# Approximate values from a learned model (not first-principles results)

When trigonal Ag2 Al6 Mn2 Sc1 Ti1 in No. 156 is calculated with ML-r²SCAN, the crystal density is 4.90 g/cm^3. We ran ML-r2SCAN+rVV10 on K13Rb3Ba2Cd2Br24 in Cm and found that its crystal density is 3.34 g/cm^3. When triclinic K2 S10 Ti5 in No. 2 is calculated with ML-r²SCAN, the crystal density is 2.70 g/cm^3. When rhombohedral barium selenite in No. 161 is calculated with ML-r2SCANh, the crystal density is 5.18 g/cm^3.